Surrogate-model predictions for possibly hypothetical materials (not first-principles results)

When Ga₂AsSb(110) covered by TiPt₃ is calculated with ML-r²SCAN, the areal energy density of the interface is 0.52 J m⁻². When ZrC on CdZnTe2(001) is calculated with ML-r²SCAN, the areal energy density of the interface is 0.57 J m⁻². We ran ML-r²SCAN on AlN(101̄0) covered by ErS and found that its areal energy density of the interface is 1.34 J m⁻². We ran ML-r²SCAN on InAlAs₂(001) covered by ScGa and found that its areal energy density of the interface is -0.55 J m⁻².